Estimates for ideal, clean interfaces

According to ML-r²SCAN+rVV10, RbHoSe<sub>2</sub>(11-20) on a Ge(100) substrate has an ideal work of separation (W<sub>sep</sub>) of 0.9 J/m^2.
At the ML-r²SCAN+rVV10 level, NaYS<sub>2</sub>(0001) on a Ba<sub>2</sub>PCl(0001) substrate shows an ideal work of separation (W<sub>sep</sub>) of 0.2 J/m^2.
At the ML-r²SCAN+rVV10 level, Sr<sub>3</sub>Sn<sub>2</sub>O<sub>7</sub>(100) on a ZnGa<sub>2</sub>O<sub>4</sub>(100) substrate shows an ideal work of separation (W<sub>sep</sub>) of 1.7 J/m^2.
At the ML-r²SCAN+rVV10 level, Immm Nb3B4(001) on Immm K2PtS2(011) (remark: this method failed a lab check: work of separation) shows an ideal work of separation (W<sub>sep</sub>) of 1.3 J/m^2.
According to ML-r²SCAN+rVV10, ScPd<sub>3</sub>(100) on a Pd<sub>4</sub>S(110) substrate has an ideal work of separation (W<sub>sep</sub>) of 4 J/m^2.
At the ML-r²SCAN+rVV10 level, ScSe(100) on a LaZn<sub>5</sub>(0001) substrate shows an ideal work of separation (W<sub>sep</sub>) of 1.4 J/m^2.
At the ML-r²SCAN+rVV10 level, Zr<sub>3</sub>GeO<sub>8</sub>(001) on a BaGeF<sub>6</sub>(10-10) substrate shows an ideal work of separation (W<sub>sep</sub>) of 0.6 J/m^2.
According to ML-r²SCAN+rVV10, TiC(100) on a Ti<sub>5</sub>Se<sub>4</sub>(110) substrate has an ideal work of separation (W<sub>sep</sub>) of 1.2 J/m^2.
According to ML-r²SCAN+rVV10, TiSi(210) on an AuZn(110) substrate has an ideal work of separation (W<sub>sep</sub>) of 2.2 J/m^2.
At the ML-r²SCAN+rVV10 level, YAlO<sub>3</sub>(001) on a ScNiBi(110) substrate shows an ideal work of separation (W<sub>sep</sub>) of 1.2 J/m^2.
At the ML-r²SCAN+rVV10 level, HfB<sub>2</sub>(10-11) on a NaF(100) substrate (remark: this method failed a lab check: work of separation) shows an ideal work of separation (W<sub>sep</sub>) of 0.7 J/m^2.
According to ML-r²SCAN+rVV10, A15 W(110) on a ScNi<sub>2</sub>(110) substrate has an ideal work of separation (W<sub>sep</sub>) of 6 J/m^2.
At the ML-r²SCAN+rVV10 level, rhombohedral GeTe(11-20) on an Y<sub>3</sub>TaO<sub>7</sub>(100) substrate shows an ideal work of separation (W<sub>sep</sub>) of 0.7 J/m^2.
At the ML-r²SCAN+rVV10 level, LaB<sub>6</sub>(111) on a BaPbO<sub>3</sub>(110) substrate (remark: this method failed a lab check: work of separation) shows an ideal work of separation (W<sub>sep</sub>) of 3.1 J/m^2.
According to ML-r²SCAN+rVV10, MgAg(100) on a HfN(100) substrate has an ideal work of separation (W<sub>sep</sub>) of 2.1 J/m^2.
At the ML-r²SCAN+rVV10 level, AuSn<sub>4</sub>(010) on a BaMoO<sub>3</sub>(100) substrate shows an ideal work of separation (W<sub>sep</sub>) of 1 J/m^2.